A fitted model's guesses for known or invented materials.

When Mg10Zn4Co14Ru3N8 [P4/mmm] is calculated with ML-r2SCAN meta-GGA (remark: probably metallic, and in good metals electrons carry most of the heat), the minimum lattice thermal conductivity is 1.54 W/(m K).

When CrZn3Au4 [I4/mmm] is calculated with ML-r2SCAN meta-GGA (remark: probably metallic, and in good metals electrons carry most of the heat), the minimum lattice thermal conductivity is 0.555 W/(m K).